Approximate values: calculated results with some random noise added.

According to approximate r²SCAN, the site energy when replacing arsenic in the interior of In0.5Al0.5As, with the main interface site taken as zero for Se in place of As or P at the interface of In0.5Al0.5As on InP(001) (1.43×10¹⁴ per cm²) equals 0.0 eV.
Our approximate HSE06 estimate of the ε(-1/-2) − Ev for the Nb_Mo–v_S center in molybdenite (MoS2) (P63/mmc) is about 1.4 eV.
Density functional theory with approximate r²SCAN puts the ΔE_seg (deepest site) for the Ta host with B solute at T = 550 K at about -3.3 eV.
For the Al0.5Ga0.5As/GaAs(001) interface, the approximate r²SCAN VBO (Al0.5Ga0.5As relative to GaAs) is about -0.25 eV.
In approximate r²SCAN, the upper limit on E_mig for (1 0 0) in-plane diffusion associated with diffusion of the Sc_Zr-v_Zr complex in monoclinic ZrO2 (P21/c, -5 charge state) (remark: The guest and the vacancy have formal charges of one sign, so they may repel, and be kept together only by the definition) is about 2.42 eV.
Result for Pb3Nb in contact with amorphous HfO2 (remark: a learned potential made the glass), approximate r²SCAN level, unrelaxed work of adhesion: about 0.66 J/m2.
Here the highest saddle-point energy for solute jumps for diffusion of the Mg_Y-v_Y complex in rhombohedral YOF (R-3m, -4 charge state) (remark: 1 of the search's elastic bands or relaxations gave no result, which could hide a lower path; The guest and the vacancy have formal charges of one sign, so they may repel, and be kept together only by the definition) is given by approximate r²SCAN as 2.58 eV.
For a Σ3(112) grain boundary in Rh with Cl at interstitial sites 1 and 3, we find the approximate r2SCAN (VASP, on a learned potential's structure, cutoff ev: 450, mesh ang: 32, semicore: True) grain boundary segregation energy per defect to be about -2.1 eV.
In the approximate r²SCAN description of Zr migration by the interstitial mechanism in AlAs (F-43m, zinc-blende, charge +1, unpaired electrons: 3) (remark: If the spin changes on the way, to 1 unpaired electrons, the barrier in r2SCAN could be as low as 1.82 eV), the barrier to long-range migration in three dimensions is about 2.6 eV.
In this work, the work of separation per unit area for tetragonal WSi2 (001) on rhombohedral InGaZnO4 (11-20) (remark: this method failed a lab check: work of separation) at the approximate r2SCAN+rVV10 level is about 2.7 J/m2.
Next is the Ti_Hf–H_i center in monoclinic HfO2, where approximate HSE06 puts the metastable Ec − ε(0/-1) at 1.3 eV.
At the approximate r²SCAN level, the unrelaxed work of adhesion for W3Sc on amorphous ZrO2 (remark: a learned potential made the glass) is about 3.99 J/m2.
Question: For a-Ti0.50Si0.50/Si interface model 1 with B_Si in plane 4 (site 4, 4 Si in the first shell), what is the ΔSBH for electrons in approximate r2SCAN (Ansatz, unrelaxed)? Answer: 0.8 eV.
Note on the Sb-doped a-Ti0.50(Si,Ge)0.50/Si0.5Ge0.5 contact (sample 10, dopant on Ge site 3 in plane 4, with 2 Ge and 2 Si neighbors): energy change on segregation from the bulk with approximate r2SCAN (VASP, relaxed, spin orbit: False) is -0.66 eV.
